Machine-learning estimates, not calculations

[estimated r2SCAN+rVV10] P4_2/mnm CrO2 (100)/I4/mmm Y2BiO2 (001) interface: work of separation = 3.4 J m⁻²
[estimated r2SCAN+rVV10] P6_3/mmc Pt2Si3 (0001)/Fm-3m ZrC (100) interface: work of separation = 2.9 J m⁻²
[estimated r2SCAN+rVV10] Fd-3m YPt2 (100)/Cmcm ZrSi2 (001) interface: work of separation = 3 J m⁻²
[estimated r2SCAN+rVV10] Im-3m W(100) on I4/mcm Nb5Si3(100): work of separation = 5 J m⁻²
[estimated r2SCAN+rVV10] Pnma TiB (001)/Fd-3m PrMg2 (111) interface: work of separation = 3.1 J m⁻²
[estimated r2SCAN+rVV10] R3m NiS (11-20)/Fm-3m CaF2 (110) interface (remark: this method failed a lab check: work of separation): work of separation = 0.4 J m⁻²
[estimated r2SCAN+rVV10] I4/mcm TiSb2(101) on I4/m Nb4N5(100): work of separation = 1.9 J m⁻²
[estimated r2SCAN+rVV10] Pnma SrCaGe (001)/Pnnm FeP2 (010) interface: work of separation = 1.5 J m⁻²
[estimated r2SCAN+rVV10] C2/c SrAl4O7 (001)/Pm-3m KHgF3 (110) interface: work of separation = 2.2 J m⁻²
[estimated r2SCAN+rVV10] I4_1/amd YSi2 (001)/P6_3mc KSnAs (10-10) interface (remark: this method failed a lab check: work of separation): work of separation = 0.8 J m⁻²
[estimated r2SCAN+rVV10] Fd-3m Ge (110)/Immm Sr2PdO3 (001) interface: work of separation = 0.6 J m⁻²
[estimated r2SCAN+rVV10] P6_3/mmc Dy (0001)/P3_121 GeO2 (10-10) interface (remark: this method failed a lab check: work of separation): work of separation = 4.3 J m⁻²
[estimated r2SCAN+rVV10] Pm-3m ScAl3(110) on P21/c LaTaO4(100) (remark: this method failed a lab check: work of separation): work of separation = 1.6 J m⁻²
[estimated r2SCAN+rVV10] P42/mnm NiF2(100) on P4/mmm K2PdCl4(100): work of separation = 0.2 J m⁻²
[estimated r2SCAN+rVV10] P6_3/mmc Dy (10-10)/P6_422 TaSi2 (10-10) interface: work of separation = 3.4 J m⁻²
[estimated r2SCAN+rVV10] Fm-3m Cu (100)/R-3m RbErO2 (0001) interface (remark: this method failed a lab check: work of separation): work of separation = 0.4 J m⁻²